SrCuO2 (R-3m), migration of the Cu interstitial, ion charge: 1, path: the easiest by ML-r2SCAN on a learned potential's paths -> E_m 0.5 eV
TlRbS2 (I4/mcm), at 300 K by ML-r2SCAN+rVV10 -> isotopically pure lattice thermal conductivity 1.6 W m⁻¹ K⁻¹
In3Sr8 (P-1) by ML-GGA-PBEsol -> heat of formation -0.3 eV atom⁻¹
ScNi5 on ZnO(10-10) by ML-r2SCAN with HSE06 band edges (remark: this method failed a lab check) -> n-type Schottky barrier height -0.2 eV
amorphous Sn63Ga20Al17 oxide by ML-r2SCAN+rVV10 (remark: a learned potential made the glass) -> ρ 6.0 g/cm3
CdMgCaTe3 (Cc) by ML-r2SCAN+rVV10 -> effective mass of electrons 0.3 m_0
a-Al–Ba–O–N (30.3 at.% Al, 13.6 at.% Ba, 49.9 at.% O and 6.2 at.% N) by ML-r2SCAN+rVV10 (remark: a learned potential made the glass) -> ρ 4.0 g/cm3
AlLi5O4 (Pbca), As atom occupying an O lattice site (As_O) by ML-r2SCAN with HSE06 band edges (remark: further charges may be stable) -> ε(−/0) − E_v 4.1 eV
Nb2Ba6O11 (P1) by ML-r²SCAN -> static ε_r 23
AlAsSb (Sb content 68.75%)/InAsP (P content 50%) heterostructure (substrate: InP(001)) by ML-HSE06 + SOC (remark: this method failed a lab check) -> conduction-band edge of InAs0.5P0.5 above that of AlAs0.3125Sb0.6875 -0.8 eV
Cs3K3MgCl8 (P63/mmc) by ML-vdW-DF-cx -> heat of formation -2.1 eV atom⁻¹
InAs–Si0.7Sc0.3O1.59N0.18 interface by ML-r2SCAN with hybrid band edges (remark: a learned potential made the glass; this method failed a lab check) -> conduction band offset (Si0.7Sc0.3O1.59N0.18 relative to InAs) 4.3 eV
tetragonal BaHfN2(001)/M'-GdTaO4(010) by ML-r2SCAN+rVV10 with HSE06 band edges (remark: 4f levels left out) -> valence-band edge of BaHfN2 above that of GdTaO4 4.6 eV
a-SiN:H (27 at.% Si, 52 at.% N and 21 at.% H, 2.564 g/cc) by ML-r2SCAN+rVV10 (remark: a learned potential made the glass) -> elastic modulus (E) 187 GPa
Ru2Nb2C (P4/nmm) by ML-r²SCAN -> G 130 GPa
CsKUS4 (Cmcm) by ML-r2SCAN+rVV10 -> effective mass of electrons 3 m_0
Cd2SnSiP4 (I-4), Sb on Sn's site by ML-r2SCAN with HSE06 band edges (remark: further charges may be stable) -> ε(0/+) − E_v 1.5 eV
orthorhombic CsS(011)/tetragonal Ga2AsP(100) [zincblende (110)] by ML-r2SCAN+rVV10 (remark: this method failed a lab check) -> ideal work of separation (W_sep) 0.3 J m⁻²
monoclinic TaAs2(20-1)/Ta3Si(100) [Pm-3n] by ML-r2SCAN+rVV10 (remark: this method failed a lab check) -> ideal work of separation (W_sep) 3.3 J m⁻²
Ga3Sr3SbSi2O14 (P321), C atom occupying a Si lattice site (C_Si) by ML-HSE06 (remark: further charges may be stable) -> ε(−/0) − E_v 5.1 eV
amorphous GaNdO3 on SiGe by ML-r2SCAN with hybrid band edges (remark: a learned potential made the glass; this method failed a lab check; 4f levels left out) -> conduction band offset (GaNdO3 relative to SiGe) 1.4 eV
NaSiC2 (F-43m), (110) surface by ML-r²SCAN -> r²SCAN adsorption energy of N -0.6 eV
Sn2Ti4Po3O18 (C2/c), at 300 K by ML-r²SCAN -> isotopically pure lattice thermal conductivity 2.3 W m⁻¹ K⁻¹
GaP(001) covered by Au3In by ML-r²SCAN -> interfacial energy 0.5 J m⁻²